Estimates for ideal, clean interfaces

When R-3m Sr3V2O8(01-12) on P31c Si3N4(10-10) is calculated with estimated r2SCAN+rVV10, the ideal work of separation is 2.02 J/m2.
We ran estimated r2SCAN+rVV10 on the Ni$_2$Si(101)–Pb(111) interface (remark: this method has passed no lab check, and failed one on pairs that react) and found that its ideal work of separation is 1.8 J/m2.